Please note that all values here are machine-learned estimates of the indicated method's results, not actual calculations or measurements. Some random noise has been added.

The ML-r²SCAN value of the interface segregation energy (referenced to the dopant inside the semiconductor, negative if the best interface site attracts it) for N at an interstitial site placed at the SixGe1−xO2 (x = 0.9)-on-Si(001) interface (remark: an idealized interface; a learned potential made the glass) is -2.92 eV.
The ML-r²SCAN value of the energy of segregation (dopant at the optimal interface site minus dopant in the semiconductor) for an interstitial Cu atom placed at the Er5Si3-on-Si(111) interface (remark: an idealized interface) is about -2.40 eV.
For Al at a site normally held by Si at the BaGe6/Si(001) interface (remark: an idealized interface), ML-r²SCAN gives the minimum segregation energy (interface minus semiconductor interior, at the most favourable site) as -1.12 eV.
Property: interfacial segregation energy (energy at the preferred interface site, taking the semiconductor interior as zero); system: one Ru atom in an interstitial position at an interface site in the Pd2Ga (relaxed from COD 8102983)/Si(110) stack (remark: an idealized interface); ML-r²SCAN value: about -1.8 eV.
